Surrogate-model predictions for known or invented materials (not simulated directly)

a-Ga0.8Sr0.2O1.4 on a MoS2 monolayer substrate; ML-r²SCAN with hybrid band edges (remark: a learned potential made the glass; this method failed a lab check); conduction-edge offset (insulator relative to the semiconductor) 1.28 eV
trigonal IrTe2 (iridium ditelluride) (P-3m1, No. 164), neutral tellurium vacancy defect (Vac_Te), Te-rich conditions; ML-r²SCAN+rVV10; defect formation enthalpy ΔHf 1.87 eV
cubic Sn6Cr3La14N8 (Fm-3m, No. 225); ML-r2SCAN; bulk resistivity at room temperature 153 μΩ cm
WO3 (001) (P4/nmm)/InGaAs2 (100) (P-4m2) [zincblende (110)]; ML-r²SCAN+rVV10 with HSE06 band edges; barrier height for holes going from the film to the substrate -2.46 eV
rhombohedral PdAg8Al8Mg2Li (R3, No. 146); ML-PBEsol with spin–orbit coupling; bulk resistivity at room temperature 11.0 μΩ cm
orthorhombic Rh4PtGa7Zn4 (Immm, No. 71); ML-r²SCAN, quasi-harmonic to first order; direction-averaged linear expansion coefficient αL(300 K) computed with the r2SCAN functional 13.3 ppm/°C
tetragonal K2AlF5 (potassium pentafluoroaluminate) (P4/mmm, No. 123); ML-r2SCAN; electronic part of the relative permittivity (εel) 1.86
interface of In0.25Ga0.75As0.25P0.75 with InAlAs (12.5% In) grown on GaAs(001); ML-HSE06 with spin–orbit coupling (remark: this method failed a lab check); barrier height for electrons going from the first layer to the second layer -0.03 eV
hexagonal ordered GeTe0.25S0.75 (P6_3/mmc, No. 194); ML-r2SCAN; estimated electronic band gap 0.18 eV
non-crystalline Al–Si–O–N (19.6 at.% Al, 18.1 at.% Si, 55.4 at.% O and 6.8 at.% N); an ML model of a learned potential; density ρ 2.63 g/cm^3
Li2TaSbO6 (R-3), neutral O vacancy, O-rich; ML-r2SCAN; defect formation enthalpy ΔHf 4.02 eV
triclinic CaSiO3 (calcium metasilicate) (P-1, No. 2), zinc replacing calcium (Zn_Ca); ML-DD-RSH-CAM (remark: further charges may be stable); (0/-) acceptor level above the valence band 7.37 eV